The following values are all machine-learning estimates of the named functional's results, rather than calculations or measurements. Some random noise has been added.

This section concerns a substitutional antimony atom placed at the YSb-on-Si (111) interface (remark: an idealized interface), whose interfacial segregation energy in ML-predicted r2SCAN is -2.12 eV.
If ML-predicted HSE06 is used for Br incorporated on the O sublattice paired with an interstitial Mo atom (Br_O–Mo_i) in C-type scandia, the resulting binding energy Eb (energy released on pairing) for neutral defects is -0.88 eV.
In the case of the nearest-neighbour pair of the hafnium adatom and the V_Se defect in 1L WSe2, the binding energy (separated minus paired, all defects neutral) from ML-predicted HSE06 is 2.49 eV.
When Ti-terminated Ti5Si3 (0001) (Mn5Si3 structure) covered first with hydrogen at a coverage of 0.14 ML and then with Al (111) (remark: this method has passed no lab check, and failed one on pairs that react) is treated with ML-predicted r2SCAN+rVV10, the interfacial work of separation (both surfaces relaxed, impurity retained by the one that binds it more strongly) is about 2.53 J/m2.
The ML-predicted r2SCAN prediction for the segregation energy (final minus initial energy as the dopant leaves the semiconductor interior for the best interface site) of GdSi on Ge (110) with an extra sulfur atom between lattice sites at the interface (remark: an idealized interface) is -3.10 eV.
ML-predicted HSE06 puts the complex binding energy (> 0 is attractive) for neutral pair from neutral constituents for the Pd_i-Va_Si associate in hafnon (HfSiO4) at 8.61 eV.
In the ML-predicted r2SCAN+rVV10 description of an interface holding 1.0e15 atoms/cm² of oxygen between Cu (111) and TaSi2 (0001) (C40 structure) (remark: this method has passed no lab check, and failed one on pairs that react), the film-substrate work of separation (including relaxation, with the impurity remaining on the surface where it is more stable) is 1.2 J/m2.
At the ML-predicted r2SCAN level, the film-substrate work of separation (including relaxation, with the impurity remaining on the surface where it is more stable) for Ti (0001) deposited over 5.3 carbon atoms per square nanometre on Ga-terminated Ti2GaC (0001) (211 MAX structure) (remark: not checked against measurements) is 3.63 J/m2.
Question: For a monovacancy with two Sb and two Bi substituted in its first shell in diamond cubic silicon, what is the overall cluster binding energy (all species neutral, positive when more stable than the fully separated parts) in ML-predicted HSE06? Answer: about 6.32 eV.
Density functional theory with ML-predicted HSE06 puts the pair binding energy for neutral pair from neutral constituents (> 0 is attractive) for the Re-Ca pair (Re<sub>Si</sub>–Ca<sub>Ge</sub>) in zincblende Si<sub>0.5</sub>Ge<sub>0.5</sub> (No. 216, an ordered alloy) at 2.2 eV.
In ML-predicted r2SCAN, the relaxed separation work associated with Cr (110) on Ta2C (0001) (anti-CdI2 structure) with a sheet density of 3.3e14 phosphorus atoms per cm² where the two meet (remark: not checked against measurements) is about 4.1 J/m2.
